Estimates, from a fitted model

For each compound: ML-estimated static dielectric constant; ML-estimated Debye temperature [kelvin]; ML-estimated band gap [eV]; ML-estimated modulus of rigidity [GPa]; ML-estimated formation enthalpy [eV atom⁻¹]
K2CuAs1.4P0.6O7 6.3 313 2.8 18.7 -1.86
K0.95Na0.05AlSiO4 6.2 498 7.2 34.6 -3.15
Rb3TmV2O8 11 301 3.6 25.6 -2.74
Ba3SrNi2Si4O14 9 442 4.4 45.2 -2.99
MgTiSb2O8 18 614 3.5 100 -2.29
InV(BO3)2 9 574 2.6 74 -2.49
MoSeO6 12 323 3.0 25.6 -1.28
PbZr0.8Hf0.2O3 120 343 3.7 51 -2.70
CaCu3Si4O12 10 637 2.9 73 -2.51
Sm2O2(SO4) (No. 15) 13 397 6.3 49.3 -3.03
Na6SiO5 8 469 4.3 28.0 -2.16
Cs3BSb2 9 105 1.7 5.6 -0.40
Ba2Dy0.96Au0.04NbCe0.018O6.04 40 425 3.3 79 -3.38
BaSi3SnSe9 11 193 2.3 13.8 -0.80
O6SnTaY (No. 62) 20 484 4.1 85 -3.01
Ca6Yb4GdBi3O18 21 376 3.5 53 -3.05
Tb3Fe5SnO14 (P321) 22 461 1.9 63 -2.49
NdP2BiO8 17 389 4.4 46.2 -2.67
Pb0.17Cd0.83I2 11 118 2.9 8.1 -0.66
Yb0.99Sr0.01CoO3 21 467 1.6 93 -2.51
La0.39Y1.61O3 14 455 5.6 63 -3.90
LaZrTaO6 38 427 4.4 70 -3.58
BaTcO3 30 436 1.2 78 -2.46
FeNiF4 6.0 434 5.1 37.3 -2.40